Estimated by a model fitted to DFT

At the estimated HSE06 level, Re migration by the vacancy mechanism in CaF2 [Fm-3m] (fluorite-type, on Ca's site, paired with a vacancy of Ca, charge -1) shows a migration barrier of 2.65 eV.
At the ML-r²SCAN level, W_i migration in orthorhombic YF3 [Pnma, #62] (neutral) shows a migration barrier of 1.22 eV.
At the ML-predicted HSE06 level, diffusion of indium-site manganese via indium vacancies in bixbyite In2O3 [Ia-3, #206] (-4 charge state) shows a migration barrier of 1.84 eV.
At the surrogate r²SCAN level, Y_i migration in β-Ga2O3 [C2/m, #12] (+3 charge state) shows a migration barrier of 1.09 eV.
At the surrogate HSE06 level, diffusion of carbon-site arsenic via carbon vacancies in diamond-cubic C [Fd-3m, #227] (-2 charge state) shows a migration barrier of 7.64 eV.
According to ML-HSE06, diffusion of aluminum-site strontium via aluminum vacancies in corundum Al2O3 [R-3c, #167] (-4 charge state) has a migration barrier of 2.65 eV.
At the ML-HSE06 level, diffusion of zinc-site molybdenum via zinc vacancies in zincblende ZnTe [F-43m, #216] (-3 charge state) shows a migration barrier of 1.5 eV.
At the surrogate HSE06 level, Pd_i migration in polar orthorhombic HfO2 [Pca21, #29] (+2 charge state) shows a migration barrier of 2.34 eV.
According to estimated r²SCAN, C migration by the interstitial mechanism in ZnO [P63mc] (wurtzite, charge 0) has a migration barrier of 1.38 eV.
According to ML-predicted r²SCAN, S_i migration in zincblende AlAs [F-43m, #216] (-2 charge state) has a migration barrier of 1.41 eV.
According to surrogate r²SCAN, Lu migration by the interstitial mechanism in SiC [F-43m] (3C, charge +3) has a migration barrier of 2.72 eV.
At the ML-estimated r²SCAN level, diffusion of titanium-site arsenic via titanium vacancies in hcp Ti [P63/mmc, #194] shows a migration barrier of 1 eV.
At the ML-predicted HSE06 level, Sb_i migration in zircon-type HfSiO4 [I41/amd, #141] (+5 charge state) shows a migration barrier of 2.17 eV.
At the estimated r²SCAN level, Sr_i migration in monoclinic ZrO2 [P21/c, #14] (+2 charge state) shows a migration barrier of 2.25 eV.
According to ML-r²SCAN, diffusion of silicon-site aluminum via silicon vacancies in fluorite-type CoSi2 [Fm-3m, #225] has a migration barrier of 1.95 eV.
At the surrogate r²SCAN level, diffusion of iridium-site indium via iridium vacancies in fcc Ir [Fm-3m, #225] shows a migration barrier of 2.65 eV.
At the estimated r²SCAN level, W_i migration in zincblende CdTe [F-43m, #216] (+3 charge state) shows a migration barrier of 1.19 eV.
At the ML-estimated HSE06 level, Mo migration by the interstitial mechanism in TiO2 [P42/mnm] (rutile, charge +4) shows a migration barrier of 1.64 eV.
According to ML-estimated r²SCAN, Nb_i migration in zincblende BAs [F-43m, #216] (+1 charge state) has a migration barrier of 2.66 eV.
At the surrogate HSE06 level, Se_i migration in α-quartz GeO2 [P3121, #152] (+2 charge state) shows a migration barrier of 1.01 eV.
At the ML-predicted r²SCAN level, Ag_i migration in hexagonal La2O3 [P-3m1, #164] (neutral) shows a migration barrier of 0.78 eV.
At the estimated r²SCAN level, diffusion of germanium-site tantalum via germanium vacancies in diamond-cubic Ge [Fd-3m, #227] (+1 charge state) shows a migration barrier of 1.46 eV.
According to ML-estimated HSE06, Ni migration by the vacancy mechanism in ZnSe [F-43m] (zinc-blende, on Zn's site, paired with a vacancy of Zn, charge -2) has a migration barrier of 1.39 eV.
At the ML-r²SCAN level, Mo_i migration in zincblende GaP [F-43m, #216] (+3 charge state) shows a migration barrier of 1.8 eV.
At the estimated r²SCAN level, Zr_i migration in rhombohedral TaLiO3 [R3c, #161] (+2 charge state) shows a migration barrier of 1.98 eV.
According to estimated r²SCAN, Mo_i migration in cuprite Cu2O [Pn-3m, #224] (+4 charge state) has a migration barrier of 0.93 eV.
According to surrogate r²SCAN, diffusion of oxygen-site carbon via oxygen vacancies in bixbyite Sc2O3 [Ia-3, #206] (neutral) has a migration barrier of 1.99 eV.
According to surrogate r²SCAN, diffusion of gallium-site boron via gallium vacancies in zincblende GaSb [F-43m, #216] (-2 charge state) has a migration barrier of 2.03 eV.
At the ML-estimated HSE06 level, Ru_i migration in zincblende ZnS [F-43m, #216] (+2 charge state) shows a migration barrier of 1.33 eV.
At the ML-r²SCAN level, diffusion of silicon-site yttrium via silicon vacancies in fluorite-type NiSi2 [Fm-3m, #225] shows a migration barrier of 2.08 eV.
According to ML-r²SCAN, diffusion of oxygen-site tellurium via oxygen vacancies in rocksalt MgO [Fm-3m, #225] (-2 charge state) has a migration barrier of 5.05 eV.
At the surrogate HSE06 level, Cd_i migration in ordered zincblende SiGe [F-43m, #216] (+2 charge state) shows a migration barrier of 0.63 eV.